the cubic GaP(110)/cubic LiI(110) heterointerface was studied in ML-r2SCAN+rVV10 with HSE06 band edges, where its conduction offset (film less substrate) equals -1.5 eV.
Within ML-r2SCAN+rVV10 with HSE06 band edges, P63/mmc InSe(0001) on I-42m Cu2HgSiTe4(110) is found to have a conduction offset (film less substrate) of -0.3 eV.
the cubic ZnSe(110)/grossite CaAl$_{4}$O$_{7}$(11$\bar{1}$) heterointerface was studied in ML-r2SCAN+rVV10 with HSE06 band edges, where its conduction offset (film less substrate) equals -1.6 eV.
the trigonal SiO$_{2}$(10$\bar{1}$0)/monoclinic ScNbO$_{4}$(010) heterointerface was studied in ML-r2SCAN+rVV10 with HSE06 band edges, where its conduction offset (film less substrate) equals 2.5 eV.